# Values estimated by a neural network for possibly hypothetical materials (not first-principles results)

With ML-r²SCAN+rVV10, we obtain for rhombohedral MgSn4Se5 [R-3, No. 148] an effective mass of electrons of 0.259 m0.